Task: estimate the ML-r2SCAN and r2SCAN+rVV10 result for CsCaAs [P6_3mc, #186].
Answer: lattice contribution to the static dielectric constant 5.4

Q: What does ML-r2SCAN+U and HSE06 give for Sr2RhTeO6 [C2/m]?
A: The lattice contribution to the static dielectric constant is 8.8.

Task: estimate the ML-r2SCAN meta-GGA result for Be3PAs [P4/mbm].
Answer: lattice contribution to the static dielectric constant 5.8

Task: estimate the ML-r2SCAN+U and HSE06 result for Y2FeCO6 [P1].
Answer: lattice contribution to the static dielectric constant 10.2

Q: What does ML-r2SCAN meta-GGA give for K2H2S7 [C2/c]?
A: The lattice contribution to the static dielectric constant is 2.09.

Q: What does ML-r2SCAN meta-GGA give for Rb3CdH5 [I4/mcm]?
A: The lattice contribution to the static dielectric constant is 5.6.

Q: What does ML-r2SCAN and r2SCAN+rVV10 give for Mo3Au2Se4 [P-6m2, #187]?
A: The lattice contribution to the static dielectric constant is 0.68.

Task: estimate the ML-r2SCAN and r2SCAN+rVV10 result for KSnP [P63mc].
Answer: lattice contribution to the static dielectric constant 2.64

Q: What does ML-r2SCAN meta-GGA give for LaNbV2O9 [C2/c, #15]?
A: The lattice contribution to the static dielectric constant is 13.2.

Task: estimate the ML-r2SCAN+U and HSE06 result for Zn2Al3CrO8 [R-3m].
Answer: lattice contribution to the static dielectric constant 5.3

Task: estimate the ML-r2SCAN meta-GGA result for La3ZnAlS7 [P63].
Answer: lattice contribution to the static dielectric constant 10.7

Q: What does ML-r2SCAN meta-GGA give for Ba7Ti2Nb4O21 [R-3m, #166]?
A: The lattice contribution to the static dielectric constant is 49.

Task: estimate the ML-r2SCAN and r2SCAN+rVV10 result for Ca2Ti3VSbO13 [P2_1, #4].
Answer: lattice contribution to the static dielectric constant 29.0

Q: What does ML-r2SCAN meta-GGA give for Ho(TeO3)F [P1, #1]?
A: The lattice contribution to the static dielectric constant is 7.3.

Q: What does ML-r2SCAN meta-GGA give for Hg2P3Cl [C2/c, #15]?
A: The lattice contribution to the static dielectric constant is 9.8.

Q: What does ML-PBEsol+U give for Mg6Ni5S15 [Pmmm, #47]?
A: The lattice contribution to the static dielectric constant is 3.43.